A fitted model's guesses for known or invented materials (not first-principles results).

Ti4TaB4N3(01-14) (space group P-3m1, trigonal) by ML-DFT-r2SCAN => electron work function 3.58 eV
Mg4TiSn2S4O14(11-20) (space group P-31m, trigonal) by ML-DFT-r2SCAN => specific surface energy 0.42 J/m²
melt-quenched amorphous tantalum-arsenic-tellurium (7 at.% Ta, 6 at.% As and 87 at.% Te) by ML-r2SCAN+rVV10 (remark: a learned potential made the glass) => tensile modulus 20.0 GPa
PdPt3Si4S4(10-14) (space group R3, rhombohedral) by ML-r2SCAN+rVV10 => specific surface energy 1.48 J/m²